crystal & space group & system & theory & remark & result \\
\hline
crystalline TiZrN2 deposited on SiO2 & - & - & ML-r2SCAN & a learned potential made the glass & unrelaxed work of separation 1.14 J/m² \\
CaEuCuSi3 & P31c, trigonal & - & ML-r2SCAN & - & estimated band gap 0.00 eV \\
La3MoO6 & P1 & (100) surface & ML-r2SCAN & - & ionization potential 2.32 eV \\
Ba4Mn3AlO12 & Im-3m & - & ML-r2SCAN+U & - & estimated band gap 0.00 eV \\